Surrogate-model predictions

zinc-blende InP [F-43m], O on P's site next to interstitial Cu; surrogate hybrid DFT (HSE06) (remark: shallow levels aren't counted); Ec − ε(2+/+) 0.57 eV